Estimated by a model fitted to DFT

When a film of orthorhombic V$_6$Si$_5$ (110) on orthorhombic Pt$_2$Ge$_3$ (100) is calculated with ML-predicted r2SCAN+rVV10, the work of separation is 3.1 J/m².
We ran ML-predicted r2SCAN+rVV10 on a film of cubic ScNiBi (110) on tetragonal Ba$_2$ZnN$_2$ (110) and found that its work of separation is 1.3 J/m².
When a film of orthorhombic CuTe (001) on orthorhombic Cu$_2$MgSiS$_4$ (010) is calculated with ML-predicted r2SCAN+rVV10 (remark: this method failed a lab check: work of separation), the work of separation is 0.3 J/m².
We ran ML-predicted r2SCAN+rVV10 on a film of hexagonal NbN (10$\bar{1}$0) on cubic LuRh$_2$ (100) and found that its work of separation is 2.8 J/m².
When a film of rhombohedral NiCl$_2$ (0001) on trigonal SrMg$_2$N$_2$ (0001) is calculated with ML-predicted r2SCAN+rVV10, the work of separation is 0.5 J/m².
When a film of orthorhombic CrB$_4$ (100) on tetragonal FePt (100) is calculated with ML-predicted r2SCAN+rVV10, the work of separation is 5.2 J/m².
When Pa-3 PtAs2(100) on I-42d CdSnP2(100) is calculated with ML-predicted r2SCAN+rVV10, the work of separation is 1.3 J/m².
We ran ML-predicted r2SCAN+rVV10 on a film of orthorhombic BaPd (010) on cubic Li (100) and found that its work of separation is 0.7 J/m².
We ran ML-predicted r2SCAN+rVV10 on a film of cubic CdF$_2$ (111) on triclinic Bi$_4$O$_7$ (010) and found that its work of separation is 0.6 J/m².
When Fm-3m Rh2P(111) on Fm-3m ThO2(111) is calculated with ML-predicted r2SCAN+rVV10 (remark: this method failed a lab check: work of separation), the work of separation is 1.3 J/m².
We ran ML-predicted r2SCAN+rVV10 on a film of cubic Ti$_3$AlN (100) on cubic YSb (100) and found that its work of separation is 1.5 J/m².
We ran ML-predicted r2SCAN+rVV10 on NbC(100) [Fm3̄m] deposited on Tl₂PtCl₆(100) [Fm3̄m] (remark: this method failed a lab check: work of separation) and found that its work of separation is 0.5 J/m².
When R-3m PtCoO2(11-20) on Pnnm FeSe2(001) is calculated with ML-predicted r2SCAN+rVV10 (remark: this method failed a lab check: work of separation), the work of separation is 1.8 J/m².
We ran ML-predicted r2SCAN+rVV10 on a film of monoclinic Gd$_3$BiO$_3$ (001) on hexagonal MoSe$_2$ (0001) and found that its work of separation is 0.7 J/m².
We ran ML-predicted r2SCAN+rVV10 on a film of cubic KZnF$_3$ (110) on cubic CuI (110) and found that its work of separation is 0.5 J/m².
We ran ML-predicted r2SCAN+rVV10 on a film of hexagonal WN (0001) on cubic MgTe$_2$ (100) (remark: this method failed a lab check: work of separation) and found that its work of separation is 2.1 J/m².
We ran ML-predicted r2SCAN+rVV10 on a film of cubic LaNi$_2$ (110) on hexagonal Ti (10$\bar{1}$1) and found that its work of separation is 3.6 J/m².
We ran ML-predicted r2SCAN+rVV10 on a film of tetragonal WSi$_2$ (001) on tetragonal In (001) and found that its work of separation is 1.7 J/m².
When a film of hexagonal ZrTe (10$\bar{1}$0) on cubic Na$_2$Te (110) is calculated with ML-predicted r2SCAN+rVV10 (remark: this method failed a lab check: work of separation), the work of separation is 0.3 J/m².
We ran ML-predicted r2SCAN+rVV10 on a film of cubic YbIn (100) on orthorhombic NdBO$_3$ (100) (remark: this method failed a lab check: work of separation) and found that its work of separation is 1.6 J/m².
When a film of cubic KCl (110) on tetragonal AgAlSe$_2$ (101) is calculated with ML-predicted r2SCAN+rVV10, the work of separation is 0.6 J/m².
We ran ML-predicted r2SCAN+rVV10 on a film of hexagonal Ti$_5$Si$_3$ (10$\bar{1}$1) on hexagonal PdTe (0001) and found that its work of separation is 3.7 J/m².
We ran ML-predicted r2SCAN+rVV10 on a film of cubic YZn (100) on tetragonal TiAl (101) and found that its work of separation is 2.8 J/m².
We ran ML-predicted r2SCAN+rVV10 on a film of hexagonal WN (0001) on cubic LiAlGe (110) (remark: this method failed a lab check: work of separation) and found that its work of separation is 3.4 J/m².